compound & functional & Ec − EF at the interface [eV] \\
\hline
Ta (110)/B2O3 (01−11) stack & ML-r²SCAN+rVV10 with HSE06 band edges & 3.28 \\
Pt (111)/SnO2 (100) stack & ML-r²SCAN+rVV10 with HSE06 band edges & 0.27 \\
Ag (111)/SrO-terminated SrTiO3 (001) stack & ML-r²SCAN+rVV10 with HSE06 band edges & 1.64 \\
Al3Sc (111)/tetragonal zirconia-type HfO2 (001) stack & ML-r²SCAN+rVV10 with HSE06 band edges & 1.48 \\
Bi(0001) on CaWO4(112) (scheelite structure) & ML-r²SCAN+rVV10 with HSE06 band edges & 1.25 \\
Ag (111)/Zr-terminated CaZrO3 (010) stack & ML-r²SCAN+rVV10 with HSE06 band edges & 2.34 \\
Ni (001)/LaGaO3 (120) stack & ML-r²SCAN+rVV10 with HSE06 band edges & 2.40 \\
Rh (001)/LaOBr (001) stack & ML-r²SCAN+rVV10 with HSE06 band edges & 1.69 \\
Pb(111) on BP(110) (zinc blende structure) & ML-r²SCAN+rVV10 with HSE06 band edges & 1.29 \\
Sc(0001) on ZrO2(001) (tetragonal zirconia structure) & ML-r²SCAN+rVV10 with HSE06 band edges & 0.83 \\
Sn (100)/La-terminated La2SiO5 (010) stack & ML-r²SCAN+rVV10 with HSE06 band edges & 2.42 \\
Zn(0001) on MgTiO3(10−14) (ilmenite structure) & ML-r²SCAN+rVV10 with HSE06 band edges & 0.90 \\
CuAu (101)/polar orthorhombic hafnia-type ZrO2 (110) stack & ML-r²SCAN+rVV10 with HSE06 band edges & 2.48 \\
Rh(111) on CaTiO3(100) (orthorhombic perovskite structure) & ML-r²SCAN+rVV10 with HSE06 band edges & 0.44 \\
Bi(0001) on Si-ended La2SiO5(010) (X1 oxyorthosilicate structure) & ML-r²SCAN+rVV10 with HSE06 band edges & 2.64 \\
Pb (111)/BaWO4 (001) stack & ML-r²SCAN+rVV10 with HSE06 band edges & 2.02 \\
K (110)/KBr (110) stack & ML-r²SCAN+rVV10 with HSE06 band edges & 0.64 \\
Ir (001)/YAlO3 (100) stack & ML-r²SCAN+rVV10 with HSE06 band edges & 3.81 \\
Rh (001)/ZnO (10−10) stack & ML-r²SCAN+rVV10 with HSE06 band edges & 0.44 \\
Rh (111)/PbF2 (111) stack & ML-r²SCAN+rVV10 with HSE06 band edges & 2.69 \\
NiAl (110)/BaO (110) stack & ML-r²SCAN+rVV10 with HSE06 band edges & 0.31 \\
Bi (0001)/PbF2 (111) stack & ML-r²SCAN+rVV10 with HSE06 band edges & 2.25 \\
RuAl (110)/β-gallia-type Ga2O3 (100) stack & ML-r²SCAN+rVV10 with HSE06 band edges & 0.32 \\
Cu3Au(111) on SrO(001) (rock salt structure) & ML-r²SCAN+rVV10 with HSE06 band edges & 2.61 \\
Pb (001)/MgF2 (101) stack & ML-r²SCAN+rVV10 with HSE06 band edges & 2.70 \\
Re (0001)/LiCl (001) stack & ML-r²SCAN+rVV10 with HSE06 band edges & 3.89 \\
Sb (0001)/Y2O3 (110) stack & ML-r²SCAN+rVV10 with HSE06 band edges & 3.21 \\
Cu (111)/YVO4 (100) stack & ML-r²SCAN+rVV10 with HSE06 band edges & 0.37 \\
Os (0001)/WO3 (001) stack & ML-r²SCAN+rVV10 with HSE06 band edges & 0.26 \\
Sb(0001) on ZnAl2O4(001) (spinel structure) & ML-r²SCAN+rVV10 with HSE06 band edges & 2.97 \\
TiN (001)/LiNbO3 (11−20) stack & ML-r²SCAN+rVV10 with HSE06 band edges & 0.77 \\
Cd (0001)/AlF3 (01−12) stack & ML-r²SCAN+rVV10 with HSE06 band edges & 1.32 \\